Machine-learning estimates, not calculations

SiC (space group F-43m), I on the C site paired with a C vacancy in charge state +1, 3C by surrogate HSE06 => migration enthalpy 5.79 eV